Learned estimates of DFT results for real and hypothetical materials (not calculations):

According to ML-r2SCAN meta-GGA, tetragonal Sr$_2$Ta$_4$BeCdS$_{14}$ (#119) has an average phonon frequency of 220 cm^-1. According to ML-r2SCAN meta-GGA, tetragonal BaRu$_2$N$_2$B (#123) has a density of states at the Fermi level of 0.37 per eV per atom. According to ML-r2SCAN meta-GGA, cubic hafnium ruthenium telluride (HfRuTe) (#216) has a maximum squared thickness-shear coupling factor of 1 %. According to ML-r2SCAN meta-GGA, rhombohedral intermetallic Sc$_2$Mg$_3$Ir (#166) has a transverse speed of sound of 2.8 km/s. At the ML-r2SCAN meta-GGA level, ZnFe2GeO6 (C2/c) shows an average phonon frequency of 373 cm^-1. At the ML-r2SCAN+U level, rhombohedral copper chromium oxide (Cu$_3$CrO$_6$) (#148) shows a largest atomic magnetic moment of 1.4 μB. According to ML-r2SCAN shifted to the HSE06 gap, Na4Be5Zn5Sb4As4 (Cmcm) has a refractive index at 589 nm of 3.9. At the ML-r2SCAN meta-GGA level, cubic dysprosium lithium antimonide (Dy$_3$Li$_3$Sb$_4$) (#220) (remark: 4f levels left out) shows an estimated band gap volume deformation potential of 1.9 eV.